# A fitted model's guesses for known or invented materials (not simulated directly)

When Ti2Mo2Rh (I4/mmm) is calculated with ML-r2SCAN, the r2SCAN plasma frequency is 4.06 eV.

We ran ML-r2SCAN on vanadium diboride/zinc telluride (001) and found that its interface energy per unit area is 1.86 J/m^2.

When P3121 AlPO4(0001) on Fm-3m CaO(100) is calculated with ML-r²SCAN+rVV10 with HSE06 band edges, the valence-band edge of AlPO4 above that of CaO is -1.67 eV.

When SrPtO3 (Pnma, no. 62) is calculated with ML-r2SCAN, the isotope-pure κph at T = 300 K, averaged over directions (BTE, r2SCAN) is 7.5 W m-1 K-1.

When the (010) surface plane of La10Si17 (Imm2, no. 44) is calculated with ML-r2SCAN, the vacuum work function is 3.31 eV.

We ran ML-BEEF-vdW, on RPBE's structures on the (11-23) surface plane of Rh3IrP4Te4 (R3, no. 146) and found that its E_ads(H) from BEEF-vdW is -0.48 eV.

When RbH4AuO4 (C2/c, no. 15) (T/K = 300) is calculated with ML-r²SCAN+rVV10, the isotope-pure lattice thermal conductivity (LTC) is 1.90 W m-1 K-1.

When RuZr7B16 (P6/mmm, no. 191) is calculated with ML-r²SCAN, quasi-harmonic to first order, the average linear CTE at 300 K (r2SCAN) is 5.7 ppm/°C.

We ran ML-HSE06 on melt-quenched amorphous Si28.2Al4.1Y2.1O65.6 (remark: a learned potential made the glass) and found that its predicted electronic band gap taking tail states into account is 6.08 eV.

We ran ML-r²SCAN+rVV10 on melt-quenched amorphous Hf28.1Zn7.9O64 (remark: a learned potential made the glass) and found that its tensile modulus is 140 GPa.

We ran ML-r²SCAN+rVV10 on ML MoSSe (Se side down) in contact with niobium diselenide and found that its unrelaxed interfacial cleavage energy is 0.32 J/m^2.

When the (01-12) surface plane of LaBi6S8 (R-3, no. 148) is calculated with ML-r2SCAN, the surface energy γ is 0.17 J/m^2.

We ran ML-r²SCAN+rVV10 with HSE06 band edges on the cubic potassium hexachloroplatinate (110)/cubic strontium titanate (110) heterointerface, fit 2 and found that its valence-band edge of K2PtCl6 above that of SrTiO3 is -1.08 eV.

When the (001) surface plane of DyBi2O4Br (P4/mmm, no. 123) (from the bulk band edges) is calculated with ML-HSE06 (remark: 4f levels left out), the ionisation energy is 7.40 eV.

When HfZr2Ge2PbO12 (Pna21, no. 33) is calculated with ML-HSE06, the high-frequency dielectric constant ε∞ is 4.32.

We ran ML-r²SCAN+rVV10 on a lanthanum(111) coating on rutile-type magnesium fluoride (101) (remark: this method failed a lab check) and found that its W_sep is 0.84 J/m^2.

We ran ML-r2SCAN on CsK2ReO4 (I-4) and found that its E_f is -1.78 eV atom⁻¹.

When neutral V_Ge in Mn3Ge2O2 (P63/mmc, no. 194) (at the Ge-rich extreme) is calculated with ML-r2SCAN, the formation energy E_f is 0.62 eV.

When melt-quenched amorphous Ti12.6Si12.6Al9.8O65 is calculated with an ML model of a learned potential, the density is 2.93 g/cc.

When C12I9ClPbN8 (P-1, no. 2) is calculated with ML-r²SCAN+rVV10, the CBM effective mass is 3.6 m0.

We ran ML-r²SCAN with HSE06's shift on melt-quenched amorphous tantalum-silicon-antimony-selenium (21 at.% Ta, 29 at.% Si, 7 at.% Sb and 43 at.% Se) (remark: a learned potential made the glass; this method failed a lab check) and found that its predicted Tauc gap is 1.66 eV.

When a pair of Te_Pd and Pd_Te antisite defects in LaPd5Te2 (I4/mmm, no. 139) (charge: 0) is calculated with ML-r2SCAN, the formation energy of a pair of neighbouring anti-site defects is 2.02 eV.

We ran ML-HSE06 on LaYTl2Se4 (P21, no. 4) and found that its E_f is -1.55 eV atom⁻¹.

When the (110) surface of Tl4PbBi3 (I4/mmm) is calculated with ML-r2SCAN, the vacuum work function is 3.86 eV.